Estimated by a model fitted to DFT

film of orthorhombic TiGe2(010) on hexagonal ScB2(0001)
functional: surrogate r²SCAN+rVV10
work of separation (WoS): 3.3 J m-2

film of cubic Rb2Se(111) on wurtzite-derived Mg2PN3(100)
functional: surrogate r²SCAN+rVV10
work of separation (WoS): 0.4 J m-2

film of cubic TaN(100) on cubic ThN(111)
functional: surrogate r²SCAN+rVV10
work of separation (WoS): 2.7 J m-2

Ibam V6Si5(011) on P4/mmm TaRu(101)
functional: surrogate r²SCAN+rVV10
work of separation (WoS): 4 J m-2

film of tetragonal Nb5Si3(100) on cubic SnTe(100)
functional: surrogate r²SCAN+rVV10
remark: this method failed a lab check: work of separation
work of separation (WoS): 2.2 J m-2

film of L12 Ni3Si(100) on L12 ScRh3(100)
functional: surrogate r²SCAN+rVV10
work of separation (WoS): 4.8 J m-2

TiN(001) on CaMoO4(001)
functional: surrogate r²SCAN+rVV10
remark: this method failed a lab check: a work of adhesion's change between two substrates
interfacial cleavage energy: 0.9 J m-2

film of fcc Au(100) on rhombohedral PdCoO2(0001)
functional: surrogate r²SCAN+rVV10
work of separation (WoS): 3.6 J m-2

film of cubic SrHg(100) on hexagonal Zr5Si3(10-10)
functional: surrogate r²SCAN+rVV10
work of separation (WoS): 2.2 J m-2

Pbcn Rh2S3(001) on R-3m CuGaO2(01-12)
functional: surrogate r²SCAN+rVV10
work of separation (WoS): 0.9 J m-2

P42/mnm MoO2(100) on I4/mmm Sr2TiO4(001)
functional: surrogate r²SCAN+rVV10
remark: this method failed a lab check: work of separation
work of separation (WoS): 0.8 J m-2

Al(001) on Al-ended V2AlC(0001) (211 MAX structure)
functional: surrogate r²SCAN+rVV10
remark: this method has passed no lab check, and failed one on pairs that react
interfacial cleavage energy: 2.3 J m-2

P-4m2 InGaSb2(100) [zincblende (110)] on F-43m SiC(100)
functional: surrogate r²SCAN+rVV10
work of separation (WoS): 2.9 J m-2

film of fcc Ac(111) on Chevrel-phase Mo3Te4(01-12)
functional: surrogate r²SCAN+rVV10
work of separation (WoS): 1.7 J m-2

film of hexagonal LaGa2(10-11) on hexagonal SrCuAs(0001)
functional: surrogate r²SCAN+rVV10
remark: this method failed a lab check: work of separation
work of separation (WoS): 0.8 J m-2

film of cubic YbHg(111) on hexagonal Ti(0001)
functional: surrogate r²SCAN+rVV10
work of separation (WoS): 2.6 J m-2

film of cubic LaH2(111) on monoclinic CoGe(001)
functional: surrogate r²SCAN+rVV10
work of separation (WoS): 2.8 J m-2

Sb(0001) on LaAlO3(10−10)
functional: surrogate r²SCAN+rVV10
remark: this method failed a lab check: a work of adhesion's change between two substrates
interfacial cleavage energy: 0.4 J m-2

Pmmn Ag3Sn(001) on R-3m AgInO2(01-12)
functional: surrogate r²SCAN+rVV10
remark: this method failed a lab check: work of separation
work of separation (WoS): 0.9 J m-2

film of cubic LaPt2(110) on cubic AlP(110)
functional: surrogate r²SCAN+rVV10
remark: this method failed a lab check: work of separation
work of separation (WoS): 2 J m-2

film of tetragonal Ta5Si3(211) on hexagonal BaAgSb(10-10)
functional: surrogate r²SCAN+rVV10
remark: this method failed a lab check: work of separation
work of separation (WoS): 1.6 J m-2

Pm-3m YZn(111) on Pm-3m Na3OCl(100)
functional: surrogate r²SCAN+rVV10
remark: this method failed a lab check: work of separation
work of separation (WoS): 1.9 J m-2

Pm-3m YPt3(110) on Pm-3m LiTl(100)
functional: surrogate r²SCAN+rVV10
work of separation (WoS): 3 J m-2

Pnma Sr2Si(010) on P-62m SrAs(10-10)
functional: surrogate r²SCAN+rVV10
work of separation (WoS): 1.1 J m-2

P42/mnm CoGa3(001) on P63/mmc Mg(10-11)
functional: surrogate r²SCAN+rVV10
work of separation (WoS): 2.3 J m-2

film of hexagonal PtSn(10-10) on tetragonal CuAlSe2(110)
functional: surrogate r²SCAN+rVV10
remark: this method failed a lab check: work of separation
work of separation (WoS): 1.2 J m-2

film of 413 MAX phase AlTi4N3(0001) on L12 NbRh3(111)
functional: surrogate r²SCAN+rVV10
work of separation (WoS): 5.4 J m-2

P63/mmc AuSn(10-11) on Pm-3m ZrRu(100)
functional: surrogate r²SCAN+rVV10
work of separation (WoS): 3.3 J m-2

R-3c LaAlO3(11-20) on Pm-3m CsBr(110)
functional: surrogate r²SCAN+rVV10
work of separation (WoS): 0.5 J m-2

film of cubic Co2MnGa(110) on tetragonal HgCdTe2(100) [zincblende (110)]
functional: surrogate r²SCAN+rVV10
remark: this method failed a lab check: work of separation
work of separation (WoS): 1.5 J m-2

film of cubic PdCu3(100) on hexagonal Sc2O2S(0001)
functional: surrogate r²SCAN+rVV10
remark: this method failed a lab check: work of separation
work of separation (WoS): 1 J m-2

film of D022 NbGa3(001) on cubic HfB12(100)
functional: surrogate r²SCAN+rVV10
work of separation (WoS): 3.4 J m-2